Estimates for ideal, clean interfaces

According to ML-estimated r²SCAN+rVV10, R-3m bismuth (01-12) deposited on P42/mnm molybdenum dioxide (100) has a work of separation of 0.49 J/m².

At the ML-estimated r²SCAN+rVV10 level, Pm-3m TiRu (110) deposited on R-3m Ca2PI (0001) (remark: this method failed a lab check: work of separation) shows a work of separation of 0.65 J/m².

According to ML-estimated r²SCAN+rVV10, Pm-3m thallium chloride (100) deposited on P41212 MgAs4 (101) has a work of separation of 0.46 J/m².

According to ML-estimated r²SCAN+rVV10, P63/mmc ruthenium (0001) deposited on P4/mmm titanium aluminide (001) has a work of separation of 5.85 J/m².

At the ML-estimated r²SCAN+rVV10 level, Pnnm indium monosulfide (100) deposited on P-4m2 InGaAs2 (100) [zincblende (110)] shows a work of separation of 0.76 J/m².

At the ML-estimated r²SCAN+rVV10 level, P6/mmm YSi2(10-10) on Pm-3m TbZn(100) shows a work of separation of 2.64 J/m².

According to ML-estimated r²SCAN+rVV10, F-43m boron nitride (110) deposited on I4/mmm Sr2ZnN2 (110) has a work of separation of 0.66 J/m².

According to ML-estimated r²SCAN+rVV10, Pm-3m TiRe(110) on Pm-3m AuZn(110) has a work of separation of 4.3 J/m².

According to ML-estimated r²SCAN+rVV10, P-3m1 Sc2C(01-11) on P42/mmc PtS(110) (remark: this method failed a lab check: work of separation) has a work of separation of 3.08 J/m².

At the ML-estimated r²SCAN+rVV10 level, Fm-3m MgSe(100) on P21/c ZnAs2(100) shows a work of separation of 0.42 J/m².

According to ML-estimated r²SCAN+rVV10, Fm-3m Th(111) on P-3m1 PtTe2(0001) has a work of separation of 1.77 J/m².

According to ML-estimated r²SCAN+rVV10, Fm-3m TiN(100) on I41md NbAs(001) has a work of separation of 2.86 J/m².

At the ML-estimated r²SCAN+rVV10 level, Im-3m cesium (110) deposited on Pm-3m TiIr3 (110) shows a work of separation of 1.15 J/m².

At the ML-estimated r²SCAN+rVV10 level, P4/mmm CoPt(001) on I4/mmm Sr2TiO4(001) (remark: this method failed a lab check: work of separation) shows a work of separation of 0.72 J/m².

At the ML-estimated r²SCAN+rVV10 level, Imm2 SrSi6N8 (010) deposited on Pbcm lead(II) oxide (100) shows a work of separation of 0.42 J/m².

At the ML-estimated r²SCAN+rVV10 level, P63/mmc Zr(10-10) on P4/mmm PdHg(110) shows a work of separation of 3.16 J/m².

According to ML-estimated r²SCAN+rVV10, Fm-3m cobalt (111) deposited on R-3c sodium nitrate (0001) (remark: this method failed a lab check: work of separation) has a work of separation of 1.49 J/m².

At the ML-estimated r²SCAN+rVV10 level, P-6m2 zirconium monotelluride (10-11) deposited on Pnma hafnium monosilicide (001) shows a work of separation of 2.21 J/m².

According to ML-estimated r²SCAN+rVV10, Pm-3m PrMg (111) deposited on Fm-3m zirconium carbide (100) has a work of separation of 1.97 J/m².

At the ML-estimated r²SCAN+rVV10 level, C2/m Hf2Te (100) deposited on I4/mcm dimolybdenum boride (101) shows a work of separation of 2.86 J/m².

According to ML-estimated r²SCAN+rVV10, I4/m Zr5Te4 (110) deposited on Fm-3m scandium monosulfide (100) has a work of separation of 0.98 J/m².

At the ML-estimated r²SCAN+rVV10 level, I4/mmm hafnium dihydride (101) deposited on P63/mmc vanadium aluminum carbide (10-10) shows a work of separation of 2.05 J/m².

At the ML-estimated r²SCAN+rVV10 level, Pm-3n V3Sn(110) on Pbam PbZrO3(100) (remark: this method failed a lab check: work of separation) shows a work of separation of 2.81 J/m².

According to ML-estimated r²SCAN+rVV10, P6/mmm titanium diboride (0001) deposited on R-3m barium orthovanadate (0001) (remark: this method failed a lab check: work of separation) has a work of separation of 0.74 J/m².

At the ML-estimated r²SCAN+rVV10 level, R-3m As(0001) on Cmce Ga(111) shows a work of separation of 0.79 J/m².

At the ML-estimated r²SCAN+rVV10 level, K(110) on ZnF2(110) (rutile structure) (remark: this method failed a lab check: a work of adhesion's change between two substrates) shows a work of separation of 0.84 J/m².

At the ML-estimated r²SCAN+rVV10 level, Fd-3m HfMo2 (110) deposited on I-42m V3S (110) shows a work of separation of 4.23 J/m².

According to ML-estimated r²SCAN+rVV10, F-43m NbRuSb (110) deposited on Pnma calcium titanate (100) has a work of separation of 1.55 J/m².

At the ML-estimated r²SCAN+rVV10 level, Pmmn TaNi3 (010) deposited on P21/c molybdenum dioxide (10-1) shows a work of separation of 2.77 J/m².

At the ML-estimated r²SCAN+rVV10 level, cerium (111) in contact with dititanium nitride (101) (anti-rutile structure) (remark: this method has passed no lab check, and failed one on pairs that react) shows a work of separation of 2.86 J/m².

At the ML-estimated r²SCAN+rVV10 level, Fm-3m Pb(111) on P63/mmc Nb2AlC(10-10) shows a work of separation of 1.65 J/m².

According to ML-estimated r²SCAN+rVV10, Pnma zirconium monogermanide (110) deposited on Fm-3m magnesium sulfide (100) (remark: this method failed a lab check: work of separation) has a work of separation of 0.68 J/m².